Q: What does ML-r2SCAN give for an amorphous SiO2/HfO2 gate stack with 75% Zr–25% Pr oxide dipole layer (remark: a learned potential made the glass; this method failed a lab check; the HfO2 is largely crystalline)?
A: The threshold shift is -0.24 V.

Task: estimate the ML-r²SCAN with hybrid band edges result for amorphous Ge0.6B0.4O1.1N0.47 on 4H-SiC (remark: a learned potential made the glass; this method failed a lab check).
Answer: electron barrier 1.0 eV

Q: What does ML-r2SCAN give for a (010)-oriented surface of orthorhombic ordered Mg0.5Cd0.5Se (space group Pmn21, No. 31)?
A: The ionization potential is 6.4 eV.

Q: What does ML-r2SCAN give for Mn and Sc on each other's sites in hexagonal ScMn5 (space group P6/mmm, No. 191) (charge: 0)?
A: The energy to exchange two nearby atoms is 1.4 eV.